Neural-network predictions (not calculations)

formula & theory & work of separation without relaxation [J/m^2] \\
\hline
monolayer GaTe on VSe2 & ML-r²SCAN+rVV10 & 0.26 \\
1L HfSe$_{2}$/IrTe$_{2}$ & ML-r²SCAN+rVV10 & 0.28 \\
1L GaS/VN(100) & ML-r²SCAN+rVV10 & 0.49 \\
1L WS$_{2}$/CoSi$_{2}$(110) & ML-r²SCAN+rVV10 & 0.45 \\
1L SnO/Re(0001) & ML-r²SCAN+rVV10 & 1.65 \\
1L ZrS$_{3}$/Mo(111) & ML-r²SCAN+rVV10 & 5.17 \\
monolayer BiOI on Ca2N & ML-r²SCAN+rVV10 & 1.36 \\
1L PtTe$_{2}$/Sb(0001) & ML-r²SCAN+rVV10 & 0.31 \\
1L Sb$_{2}$Te$_{3}$/Td-WTe$_{2}$ & ML-r²SCAN+rVV10 & 0.26 \\
1L WSSe (S side down)/Co(10$\bar{1}$0) & ML-r²SCAN+rVV10 & 1.12 \\
monolayer Bi2Te3 on 1T-TaSe2 & ML-r²SCAN+rVV10 & 0.27 \\
1L PdS$_{2}$/IrTe$_{2}$ & ML-r²SCAN+rVV10 & 0.31 \\
1L PtTe$_{2}$/ZrSiTe & ML-r²SCAN+rVV10 & 0.29 \\
1L ZrSe$_{2}$/Sb(01$\bar{1}$2) & ML-r²SCAN+rVV10 & 0.36 \\
1L ZrS$_{3}$/Td-MoTe$_{2}$ & ML-r²SCAN+rVV10 & 0.29 \\
1L ZrNCl/CoSi$_{2}$(111) & ML-r²SCAN+rVV10 & 0.27 \\
1L PtSe$_{2}$/Tl(0001) & ML-r²SCAN+rVV10 & 0.59 \\
1L SnSe$_{2}$/ZrC(100) & ML-r²SCAN+rVV10 & 0.89 \\
1L arsenene/CoSi$_{2}$(111) & ML-r²SCAN+rVV10 & 0.79 \\
1L ZrS$_{3}$/Rh(111) & ML-r²SCAN+rVV10 & 2.56 \\
1L PtSe$_{2}$/Ag(111) & ML-r²SCAN+rVV10 & 0.90 \\
1L PbI$_{2}$/HfN(100) & ML-r²SCAN+rVV10 & 1.74 \\
1L Bi$_{2}$Te$_{3}$/Ru(0001) & ML-r²SCAN+rVV10 & 1.90 \\
1L PbI$_{2}$/ZrSiTe & ML-r²SCAN+rVV10 & 0.19 \\
1L ZrSe$_{2}$/ZrSiTe & ML-r²SCAN+rVV10 & 0.27 \\
monolayer MoS2 on AuIn2(111) & ML-r²SCAN+rVV10 & 0.47 \\
monolayer Sb2Te3 on Ca2N & ML-r²SCAN+rVV10 & 2.02 \\
1L WSe$_{2}$/1T-TaSe$_{2}$ & ML-r²SCAN+rVV10 & 0.30 \\
1L MoSe$_{2}$/Rh(111) & ML-r²SCAN+rVV10 & 1.45 \\
1L GaTe/VN(100) & ML-r²SCAN+rVV10 & 0.40 \\
1L MoSSe (Se side down)/Ti(0001) & ML-r²SCAN+rVV10 & 1.98 \\
1L MoSe$_{2}$/RuO$_{2}$(110) & ML-r²SCAN+rVV10 & 0.42 \\